Output of a DFT surrogate for known or invented materials (not simulated directly):

We ran ML-r2SCAN+rVV10 on a Cu3Au(111) contact to ML PtTe2 and found that its W_ad (unrelaxed) is 1.16 J m-2. We ran ML-r2SCAN+rVV10 on monolayer GaS on Ca2N and found that its W_ad (unrelaxed) is 1.38 J m-2. When a Bi(01-12) contact to ML α-In2Se3 (tetrahedral In down) is calculated with ML-r2SCAN+rVV10, the W_ad (unrelaxed) is 0.28 J m-2. We ran ML-r2SCAN+rVV10 on monolayer PbI2 on ZrSiSe and found that its W_ad (unrelaxed) is 0.21 J m-2. When monolayer Bi2Se3 on Mo(110) is calculated with ML-r2SCAN+rVV10, the W_ad (unrelaxed) is 4.78 J m-2. We ran ML-r2SCAN+rVV10 on a Cu(110) contact to ML MoSe2 and found that its W_ad (unrelaxed) is 1.01 J m-2. When a Mo(100) contact to ML Bi2Se3 is calculated with ML-r2SCAN+rVV10, the W_ad (unrelaxed) is 5.15 J m-2. We ran ML-r2SCAN+rVV10 on monolayer SnSe on Pt(110) and found that its W_ad (unrelaxed) is 3.30 J m-2. When a Sb(01-12) contact to ML HfS2 is calculated with ML-r2SCAN+rVV10, the W_ad (unrelaxed) is 0.34 J m-2. We ran ML-r2SCAN+rVV10 on an In(101) contact to ML PtSe2 and found that its W_ad (unrelaxed) is 0.56 J m-2. When monolayer MoTe2 on Bi(01-12) is calculated with ML-r2SCAN+rVV10, the W_ad (unrelaxed) is 0.36 J m-2. When a TiS2 contact to ML α-In2Se3 (tetrahedral In down) is calculated with ML-r2SCAN+rVV10, the W_ad (unrelaxed) is 0.24 J m-2. We ran ML-r2SCAN+rVV10 on monolayer InSe on 1T-TaSe2 and found that its W_ad (unrelaxed) is 0.24 J m-2. When an Os(10-10) contact to ML GaS is calculated with ML-r2SCAN+rVV10, the W_ad (unrelaxed) is 1.32 J m-2. We ran ML-r2SCAN+rVV10 on a Sn(101) contact to ML BiOCl and found that its W_ad (unrelaxed) is 0.25 J m-2. We ran ML-r2SCAN+rVV10 on a 1T-TaSe2 contact to ML WSe2 and found that its W_ad (unrelaxed) is 0.30 J m-2.